Estimates, from a fitted model

For each compound: ML-estimated volume per atom [Å³ per atom]; ML-estimated melting point [K]; ML-estimated polycrystalline bulk modulus [GPa]; ML-estimated heat of formation [eV/atom]
Rb₅CrFeO₂ = 33.5 788 17.3 -0.81
BaNa₂V₂NiO₈ = 13.23 1467 69 -2.42
Nb₀.₆Ta₀.₄ = 18.07 2802 179 -0.05
K2BaPt2C8N8 = 20.0 683 18.3 -0.17
Zn₂H₈Se₃Cl₂O₁₂ = 12.10 563 28.6 -1.04
BaP₄Bi₆Se₂₀ = 27.7 948 29.7 -0.35
Sr₃Tb₃Sn₁₄Ni₃ = 24.9 1205 62 -0.62
Sc0.02La0.98H0.92O2 = 13.05 1501 82 -2.84
PC₄Se₄N₄Cl₂F₆ = 18.52 349 9.3 -0.54
Cs₅Sb(AsS₃)₄ = 31.5 748 13.6 -0.75
LuAsS₄ = 23.2 1176 42.2 -0.95
Al₆S = 19.07 1087 75 -0.25
TlSe₃O₆Cl = 17.65 641 23.1 -0.89
SiNF = 11.81 1295 69 -2.20
LiZn2HS2O7 = 12.29 878 44.2 -1.66
NdMg₂VN₄ = 13.36 1914 118 -1.21
TlBS₇P₂ = 22.9 731 17.8 -0.41
Rb₂V₃O₈ = 16.78 1071 36.5 -2.47
CeGa₃Fe₂ = 17.00 1366 104 -0.41
SrKFeO3 = 16.02 1566 75 -2.23
Tl₂Pt₄O₉ = 13.43 1351 133 -0.73
TlSmAs4S12 = 24.9 821 22.6 -0.43
K₃RhGe₄ = 28.3 989 24.6 -0.32
ZrO3H8SCl6 = 16.13 393 12.2 -1.22